Learned estimates of DFT results for known or invented materials (not first-principles results).

We ran ML-r²SCAN+rVV10 on Rb3As9P2 (Pbcn) (at 300 K) and found that its anharmonic phonon line width in % of frequency (heat-capacity-weighted average) is 2.68.